Rough figures, taken from calculations and perturbed at random.

Density functional theory with approximate r2SCAN (VASP, relaxed) puts the segregation energy from the bulk for P_Si at the a-Ni0.50Si0.50/Si contact (plane 2, site 2, 4 Si neighbours, sample 2) at -0.72 eV.
For a system consisting of S interstitial migration in InGaAs2 (P-4m2, no. 115, ordered zinc-blende, neutral charge state), the approximate HSE migration barrier (within the (0 0 1) plane) is 0.80 eV.
Estimated electron barrier from the lower sheet into the upper for MoTeS on SnSe2 (approximate r2SCAN+rVV10 with HSE06 band edges): about 0.42 eV.
This section concerns an Al0.625Ga0.375P/GaP heterostructure, pseudomorphic on GaP(001), whose hole barrier from the first layer into the second in approximate HSE06 with spin–orbit coupling is -0.26 eV.
The segregation energy (from the interior of In0.5Ga0.5P) obtained with approximate r²SCAN for Cd in place of Al, Ga or In at the interface of In0.5Al0.5P on In0.5Ga0.5P(001) (0.78×10¹⁴ per cm²) is about 0.10 eV.
This section concerns a Σ13(134) grain boundary in Rh with S in hole 3, whose segregation energy per defect in approximate r²SCAN is about -2.6 eV.
Method: approximate dielectric-dependent hybrid with spin–orbit coupling; property: electron barrier from the first layer into the second; structure: β-AlGaO3/β-Al0.25Ga1.75O3 on β-Ga2O3(010); value: -0.92 eV.
Approximate r²SCAN migration barrier (along [0 0 1]) for Pd interstitial migration in germanium(IV) oxide (GeO2) (P42/mnm, no. 136, rutile, 2+ charge state): about 1.19 eV.
Approximate HSE predicts the metastable transition level below conduction band (+4/+3) for the (Vac_O–C_O) defect complex in hafnium zirconate (HfZrO4) (Pc, no. 7, ordered alloy structure) to be 3.19 eV.
What does approximate r²SCAN give for the binding energy (positive if they attract) (Cl_O(+1) + H_i(+1) → Cl_O–H_i(+2)) of the (H_i–Cl_O) defect complex in alpha-aluminum(III) oxide (R-3c, no. 167)? about 0.26 eV.
If approximate r²SCAN is used for Zn in W at 750 K, the resulting segregation energy at the deepest site is -1.2 eV.
System: the (Ti_Mg–Sc_Mg) defect complex in B1 magnesium monoxide; functional: approximate HSE; binding energy (positive if they attract) (between neutral defects): 0.13 eV.
Result for the (H_i–Sc_Hf) defect complex in baddeleyite-type hafnium(IV) oxide, approximate HSE level, binding energy (positive if they attract) (Fermi level at mid-gap): about 0.49 eV.
